PdSn in contact with 4H-SiC (0001)
functional: ML-r2SCAN with HSE06 band edges
remark: this method failed a lab check
E_c − E_F at the interface: 1.51 eV

Ag2In2TeS3(100) surface [C2]
functional: ML-r2SCAN+rVV10
specific surface energy: 0.53 J m⁻²

Sc8Be7NiH8C8(001) surface [P4/mmm]
functional: ML-r2SCAN meta-GGA
electron work function: 3.48 eV

a-Ge64C33H3 (density 2.449 g/cm³)
functional: ML-r2SCAN+rVV10
remark: a learned potential made the glass
formation energy: 0.38 eV/atom

W (110)/1L-Bi2Se3 junction
functional: ML-r2SCAN+rVV10 with HSE06 band edges
remark: this method failed a lab check
E_c − E_F at the interface: -0.43 eV

Ba3SrMg2Ti4O14 [Cm]
functional: ML-r2SCAN meta-GGA
estimated band gap: 2.55 eV

intermetallic SrHfTaIr2 [I-4m2]
functional: ML-r2SCAN meta-GGA
estimated band gap: 0.00 eV

CaHf7Sn8O32 (calcium hafnium tin oxide) [I-42m]
functional: ML-r2SCAN meta-GGA
estimated band gap: 0.50 eV